Estimates for ideal, clean interfaces

1. Nb-terminated Nb2AlC(0001)–Cu(001) interface: ML-estimated r2SCAN+rVV10 (remark: this method has passed no lab check, and failed one on pairs that react) work of separation 4.53 J/m²